{"compound": "PdBi₂BaO₅", "space_group": "#127", "system": "(210) slab", "method": "ML-r2SCAN", "ionisation energy [eV]": 4.0}
{"compound": "1L WS₂ contacted by VS₂", "method": "ML-r²SCAN+rVV10 with HSE06 band edges", "remark": "this method failed a lab check", "n-type Schottky barrier [eV]": 1.7}
{"compound": "C₁₂H₆Cl₄", "space_group": "#115", "system": "neutral chlorine-site vacancy (V_Cl), Cl-rich", "method": "ML-r²SCAN+rVV10", "energy of formation [eV]": 2.8}
{"compound": "VCu₃S₄", "space_group": "#215", "system": "nickel incorporated on the copper sublattice (Ni_Cu)", "method": "ML-r²SCAN with HSE06 band edges", "remark": "further charges may be stable", "donor level (+/0) above Ev [eV]": 0.4}
{"compound": "Pd₆ScMn₃", "space_group": "#8", "method": "ML-r2SCAN", "formation energy per atom [eV per atom]": -0.6}
{"compound": "Cu₂Rb₂CsCl₆", "space_group": "#12", "method": "ML-HSE06", "predicted bandgap [eV]": 0.0}
{"compound": "Ru₂W₂HgS₂", "space_group": "#164", "method": "ML-r2SCAN", "rigidity modulus [GPa]": 30}
{"compound": "TiS on diamond(110)", "method": "ML-r2SCAN", "specific interfacial energy [J/m^2]": 3.8}
{"compound": "CaSe", "space_group": "Fm-3m", "system": "(110) surface", "method": "ML-r²SCAN+rVV10", "surface energy γ [J/m^2]": 0.9}
{"compound": "ZnRh₄Sc₂Y", "space_group": "#166", "system": "(0001) slab", "method": "ML-r2SCAN", "surface energy γ [J/m^2]": 1.8}
{"compound": "BaSnO₃(110)/ZrSi₂(021)", "method": "ML-r²SCAN+rVV10", "remark": "this method failed a lab check", "interface separation energy [J/m^2]": 2.2}
{"compound": "Al₄Ir₃", "space_group": "#166", "method": "ML-r2SCAN", "compression modulus [GPa]": 201}